# Machine-learning estimates for materials that may not exist (not first-principles results)

ML-r2SCAN predicts that amorphous SiO2/HfO2 with an oxide layer of Nb (remark: a learned potential made the glass; this method failed a lab check; the HfO2 is largely crystalline) has a threshold shift of -0.238 V.

ML-r2SCAN predicts that a-SiO₂/(Sc,Po)Ox/a-HfO₂ (Sc:Po = 75:25 in the interlayer) (remark: a learned potential made the glass; this method failed a lab check; the HfO2 is largely crystalline) has a threshold shift of -0.556 V.

ML-r2SCAN gives a-SiO₂/(Y,In)Ox/a-HfO₂ (Y:In = 75:25 in the interlayer) (remark: a learned potential made the glass; this method failed a lab check; the HfO2 is largely crystalline) a threshold shift of -0.330 V.

ML-r2SCAN gives amorphous SiO2/HfO2 with an oxide layer of 75% P and 25% Lu (remark: a learned potential made the glass; this method failed a lab check; the HfO2 is largely crystalline) a threshold shift of -0.378 V.

ML-r2SCAN gives a-SiO₂/(Ac,Hg)Ox/a-HfO₂ (Ac:Hg = 75:25 in the interlayer) (remark: a learned potential made the glass; this method failed a lab check; the HfO2 is largely crystalline) a threshold shift of -0.781 V.

ML-r2SCAN gives a-SiO₂/(Tb,Ba)Ox/a-HfO₂ (Tb:Ba = 75:25 in the interlayer) (remark: a learned potential made the glass; this method failed a lab check; the HfO2 is largely crystalline) a threshold shift of -0.723 V.

ML-r2SCAN gives a-SiO₂/(Ta,Sm)Ox/a-HfO₂ (Ta:Sm = 75:25 in the interlayer) (remark: a learned potential made the glass; this method failed a lab check; the HfO2 is largely crystalline) a threshold shift of -0.194 V.

ML-r2SCAN gives amorphous SiO2/HfO2 with an oxide layer of 75% Rb and 25% Pb (remark: a learned potential made the glass; this method failed a lab check; the HfO2 is largely crystalline) a threshold shift of -1.832 V.

ML-r2SCAN predicts that a-SiO₂/(Cs,Mg)Ox/a-HfO₂ (Cs:Mg = 75:25 in the interlayer) (remark: a learned potential made the glass; this method failed a lab check; the HfO2 is largely crystalline) has a threshold shift of -1.871 V.

ML-r2SCAN predicts that an amorphous SiO₂/HfO₂ stack with an oxide layer whose cations are 50% lanthanum and 50% niobium at a combined areal density of 3.6×10¹⁴ cm⁻² (remark: a learned potential made the glass; this method failed a lab check; the HfO2 is largely crystalline) has a threshold shift of -0.374 V.

ML-r2SCAN predicts that amorphous SiO2/HfO2 with an oxide layer of 75% Yb and 25% Th (remark: a learned potential made the glass; this method failed a lab check; the HfO2 is largely crystalline) has a threshold shift of -0.271 V.

ML-r2SCAN gives amorphous SiO2/HfO2 with an oxide layer of 50% Lu and 50% Ti (remark: a learned potential made the glass; this method failed a lab check; the HfO2 is largely crystalline) a threshold shift of -0.091 V.

ML-r2SCAN predicts that a-SiO₂/(Li,U)Ox/a-HfO₂ (Li:U = 75:25 in the interlayer) (remark: a learned potential made the glass; this method failed a lab check; the HfO2 is largely crystalline) has a threshold shift of -0.778 V.

ML-r2SCAN gives amorphous SiO2/HfO2 with an oxide layer of 75% Ag and 25% B (remark: a learned potential made the glass; this method failed a lab check; the HfO2 is largely crystalline) a threshold shift of -0.871 V.

ML-r2SCAN gives a-SiO₂/(Mo,P)Ox/a-HfO₂ (Mo:P = 75:25 in the interlayer) (remark: a learned potential made the glass; this method failed a lab check; the HfO2 is largely crystalline) a threshold shift of -0.292 V.

ML-r2SCAN gives amorphous SiO2/HfO2 with an oxide layer of 75% Ho and 25% Y (remark: a learned potential made the glass; this method failed a lab check; the HfO2 is largely crystalline) a threshold shift of -0.352 V.